| Compound | Symmetry | Theory | Formation enthalpy [eV per atom] |
|---|---|---|---|
| C₁₄H₁₈N₁₂O₈Zn | P-1, triclinic | ML-r²SCAN | -0.3 |
| ScCo₇O₁₂ | I4mm, tetragonal | ML-r²SCAN | -1.5 |
| Ti3MnRu2O | Fd-3m | ML-r²SCAN | -1.1 |
| AgY(CO₃)₂ | R-3, rhombohedral | ML-r²SCAN | -1.9 |
| Y₂Cu₂Zn | Immm, orthorhombic | ML-r2SCAN+rVV10 | -0.3 |
| Cs6Cd2SnHg4F22 | C2 | ML-r2SCANh | -2.4 |
| Hf₂AlSe | Cmcm, orthorhombic | ML-r2SCAN+rVV10 | -0.8 |
| Au₅Pb₂ | C2/m, monoclinic | ML-r²SCAN | 0.0 |